Surrogate-model predictions

IrO₂ (100)/body-centered cubic W (111) by ML-r2SCAN+rVV10 => work of separation 4.38 J/m^2
Pt (100)/tetragonal PbTiO₃ (210) by ML-r2SCAN+rVV10 (remark: this method failed a lab check: work of separation) => work of separation 1.77 J/m^2
C2/m Pt3Si(11-1) on Pm-3m Pd3Sn(111) by ML-r2SCAN+rVV10 => work of separation 3.43 J/m^2
I-42d ZnCN2(110) on P21/c NdCuS2(001) by ML-r2SCAN+rVV10 => work of separation 0.67 J/m^2
Fm-3m Ni(100) on C2/m Zn2V2O7(110) by ML-r2SCAN+rVV10 (remark: this method failed a lab check: work of separation) => work of separation 1.61 J/m^2
P6/mmm LaZn5(0001) on I4/mcm Pt3Ge(101) by ML-r2SCAN+rVV10 => work of separation 3.6 J/m^2
GaGeTe (0001)/Ba₂ZrO₄ (001) by ML-r2SCAN+rVV10 => work of separation 0.32 J/m^2
Nb₃B₄ (001)/Ta₄N₅ (100) by ML-r2SCAN+rVV10 => work of separation 3.28 J/m^2
TiIr₃ (100)/RbTmS₂ (101̄1) by ML-r2SCAN+rVV10 (remark: this method failed a lab check: work of separation) => work of separation 1.6 J/m^2
Pd (110)/Cr₂AlC (0001) by ML-r2SCAN+rVV10 => work of separation 4.99 J/m^2
A15 W (100)/YGe₃ (010) by ML-r2SCAN+rVV10 => work of separation 4.13 J/m^2
I-42d CuInS2(110) on P21/m ZrSe3(001) by ML-r2SCAN+rVV10 => work of separation 0.43 J/m^2
Fm-3m HfN(100) on F-43m BeS(110) by ML-r2SCAN+rVV10 (remark: this method failed a lab check: work of separation) => work of separation 0.86 J/m^2
TlBr (110)/hexagonal MoS₂ (0001) by ML-r2SCAN+rVV10 => work of separation 0.33 J/m^2
TaSi₂ (101̄0)/Sn (100) by ML-r2SCAN+rVV10 => work of separation 2.06 J/m^2
P63/mmc Ru(10-10) on I4/mmm OsAl2(110) by ML-r2SCAN+rVV10 (remark: this method failed a lab check: work of separation) => work of separation 4.97 J/m^2
MgAu (110)/Cu₂CdGeSe₄ (001) by ML-r2SCAN+rVV10 (remark: this method failed a lab check: work of separation) => work of separation 0.88 J/m^2
NaErS₂ (0001)/TiS₂ (0001) by ML-r2SCAN+rVV10 => work of separation 0.39 J/m^2
VB₂ (101̄1)/AlSb (110) by ML-r2SCAN+rVV10 (remark: this method failed a lab check: work of separation) => work of separation 1.31 J/m^2
Fm-3m Rb2PbCl6(110) on P4/nmm LaOF(001) by ML-r2SCAN+rVV10 => work of separation 0.67 J/m^2
NbSi₂ (101̄0)/Nb₂B₃ (010) by ML-r2SCAN+rVV10 => work of separation 4.02 J/m^2
Ac (100)/NbC (100) by ML-r2SCAN+rVV10 => work of separation 1.95 J/m^2
VN (100)/AlInAs₂ (112) [zincblende (110)] by ML-r2SCAN+rVV10 (remark: this method failed a lab check: work of separation) => work of separation 0.9 J/m^2
Pd (001)/B-terminated NbB₂ (0001) (aluminium diboride type) by ML-r2SCAN+rVV10 (remark: this method has passed no lab check, and failed one on pairs that react) => work of separation 4.26 J/m^2